| formula | symmetry | functional | result |
|---|---|---|---|
| TaVSn2Mo6Pd | P4/mmm | ML-r2SCAN | predicted bandgap energy 0.00 eV |
| Zr-doped hcp-Co at 500 K | - | ML-r2SCAN | intergranular segregation free energy -0.91 eV |